| crystal | space group | functional | electron effective mass m* [m_e] |
|---|---|---|---|
| InSnVF₆ | C2 | ML-r2SCAN+rVV10 | 28 |
| RbVAs₂O₈ | C2/m | ML-r2SCAN | 2.0 |
| CrLiCs₂O₄ | Cc | ML-r2SCAN+U | 13 |
| CuPb₂Cs₃F₉ | C2/m | ML-r2SCAN | 11 |